formula	method	remark	work of separation [J/m²]
cubic ZrO2(111) deposited on TeO3(0001)	ML-r2SCAN+rVV10	this method failed a lab check	2.10
TiSi(001) deposited on NbBO4(110)	ML-r2SCAN+rVV10	this method failed a lab check	1.67
Ba2SnO4(001) deposited on rhombohedral BaTiO3(11-20)	ML-r2SCAN+rVV10	this method failed a lab check	0.56
TaIr3(110) deposited on ZnO2H2(010)	ML-r2SCAN+rVV10	this method failed a lab check	2.18
trigonal GeO2(01-11) deposited on AlAsO4(01-12)	ML-r2SCAN+rVV10	this method failed a lab check	2.35
ZrPtGe(001) deposited on ScPdSb(110)	ML-r2SCAN+rVV10	this method failed a lab check	2.59
Fm-3m CaF2(111) on P-3m1 Pd3P2S8(0001)	ML-r2SCAN+rVV10	this method failed a lab check	0.12
LaPt2(110) deposited on Pt2Ge3(100)	ML-r2SCAN+rVV10	this method failed a lab check	3.03
ZnSe(110) deposited on Ca3Ti2O7(100)	ML-r2SCAN+rVV10	this method failed a lab check	0.83
Co2Si(001) deposited on CuAlS2(110)	ML-r2SCAN+rVV10	this method failed a lab check	1.62
Pbam PbZrO3(001) on F-43m GaN(110)	ML-r2SCAN+rVV10	this method failed a lab check	1.93
P42/mnm ZnF2(100) on P21 Te2O5(001)	ML-r2SCAN+rVV10	this method failed a lab check	1.04